A fitted model's guesses for real and hypothetical materials:

compound; symmetry; case; method; remark; result
GaNi4Sc2As; P-3m1; -; ML-DFT (r2SCAN); -; ω_p 4.57 eV
Rh2Al4Zr2Mg2O15; Fd-3m; -; ML-r2SCAN, quasi-harmonic to first order; -; r²SCAN orientation-averaged coefficient of linear thermal expansion at 300 K 5.6 ×10⁻⁶ K⁻¹
P-3m1 MgO2H2(0001) on Cmcm Al2TiO5(010); -; -; ML-r2SCAN+rVV10 with HSE06 band edges; -; hole barrier from MgO2H2 into Al2TiO5 1.95 eV
HgCdSe2; I-42d; (103) surface; an ML model of the study of adsorption in HSE06+D4 (starting from r2SCAN+rVV10's structures); -; E_ads(S) from HSE06+D4 0.71 eV
SnAs15O32; Cm; carriers: electrons; ML-HSE06 with spin-orbit coupling where it matters, over all directions; -; m_e* 5.7 m_0
Cs3BaH12Ru2Rh; P2/m; -; ML-DFT (r2SCAN); -; ΔE_f -0.38 eV atom⁻¹
MnTi2O5; P42/mnm; -; ML-r2SCAN+U; without LO-TO splitting; top zone-centre optical mode 778 1/cm
amorphous SiO2/HfO2 with an oxide layer of 50% Li and 50% Ho; -; -; ML-DFT (r2SCAN); "a learned potential made the glass; this method failed a lab check; the HfO2 is largely crystalline"; gate threshold voltage shift -0.658 V
SrGe7P5N5; P63mc; (10-11) surface; ML-DFT (r2SCAN); -; ionization potential 4.81 eV
CsLiCeSe3; P21/m; interstitial H; an ML model of the study of a defect (r2SCAN+rVV10, against HSE06's band edges); further charges may be stable; formation energy of the defect with the Fermi level at mid-gap, under growth conditions that favour it 0.94 eV
AlF3; P42/m; Al vacancy; ML-DD-RSH-CAM; further charges may be stable; charge-state transition level (+/0) referenced to the VBM 3.42 eV
PtCo2; Pnma; -; ML-DFT (r2SCAN); -; ω_p 5.33 eV
Cu3Al (100) [Pmmn]/KHgF3 (100) [Pm-3m] Schottky contact; -; -; ML-r2SCAN+rVV10 with HSE06 band edges; this method failed a lab check; Schottky barrier to the conduction band 0.06 eV
BeHgGe2As2P2; P21/m; P vacancy; ML-DD-RSH-CAM; further charges may be stable; charge-state transition level (+/0) referenced to the VBM 0.13 eV
GdLiSrSb2F11; P21; (010) surface; ML-r2SCAN+rVV10; -; ionization potential 5.40 eV
HfTiO4; P2/c; Al on Ti's site; ML-r2SCAN with HSE06 band edges; further charges may be stable; charge-state transition level (+/0) referenced to the VBM 0.74 eV
Al11Co13; P4/mmm; (103) surface; ML-DFT (r2SCAN); -; work function 4.62 eV
MgGe2B12; I-4; -; ML-r2SCAN+rVV10; -; hole eff. mass 0.96 m_0
Cu (001)/AlF3 (01−12) stack; -; -; ML-r2SCAN+rVV10 with HSE06 band edges; -; Schottky barrier to the conduction band 1.95 eV
TlLi2AsS4; I-42m; (100) surface; ML-DFT (r2SCAN); -; surface energy 0.24 J/m^2
Nb3Sn/Si (110) metal-semiconductor junction, with Te segregation; -; -; ML-r2SCAN with HSE06 band edges; this method failed a lab check; Schottky barrier to the conduction band 0.24 eV
amorphous Ir81Ti17Hf2; -; -; ML-DFT (r2SCAN); a learned potential made the glass; gravimetric density 15.14 g/cm^3
Zn3Mo/ZrO2 gate stack; -; -; ML-DFT (r2SCAN); a learned potential made the glass; W_sep (unrelaxed) 1.05 J/m^2
Rh2Ir2AgCa6Sr; P4mm; -; ML-DFT (r2SCAN); -; ΔE_f -0.31 eV atom⁻¹
a-Te0.69Ga0.22Se0.09; -; -; ML-hybrid DFT (HSE06); a learned potential made the glass; predicted gap without tail states 1.33 eV
a-Se0.72Sb0.19Ge0.09; -; -; ML-r2SCAN+D3; a learned potential made the glass; predicted gap without tail states 1.34 eV
Al5B3S6O6; Ia-3d; -; ML-PBE0; without LO-TO splitting; top zone-centre optical mode 1423 1/cm
Ce (001)/YF3 (001) stack; -; -; ML-r2SCAN+rVV10; this method failed a lab check; work of separation 1.03 J/m^2
InSe (0001) [P63/mmc]/HfO2 (100) [Pca21] interface; -; -; ML-r2SCAN+rVV10 with HSE06 band edges; -; hole barrier from InSe into HfO2 2.78 eV
Nb4Cu4AgRb2Cs8AsTe20; C2; -; ML-hybrid DFT (HSE06); -; predicted band-gap energy 0.98 eV
hafnium; P63/mmc; Cu at infinite dilution; ML-DFT (r2SCAN); -; enthalpy of solution from the pure element 0.66 eV
GdFe4B; P6/mmm; (10-11) surface; ML-DFT (r2SCAN); -; work function 3.67 eV